compound	functional	remark	unrelaxed work of separation [J/m²]
Nb3Ta/a-SiO2	ML-r2SCAN	a learned potential made the glass	2.42
largely disordered Pt3Y/a-Al2O3, with 4.5 interfacial O atoms per nm²	ML-r2SCAN	a learned potential made the glass	3.07